compound; method; ΦBn [eV]
Al2SiO5 (001)–W (110) interface; ML-r2SCAN+rVV10 with HSE06 band edges; 3.39
LaGaO3 (100)–In (101) interface; ML-r2SCAN+rVV10 with HSE06 band edges; 1.69